These calculated values have been blurred a little, so none is exact

When Cl incorporated on the Te sublattice complexed with Ga incorporated on the Cd sublattice (ClTe–GaCd) in sphalerite-type CdTe is calculated with approximate hybrid DFT (HSE06), the complex binding energy (energy cost of separating the pair) for Cl_{Te}⁺ + Ga_{Cd}⁺ -> (Cl_{Te}–Ga_{Cd})²⁺ is -0.54 eV.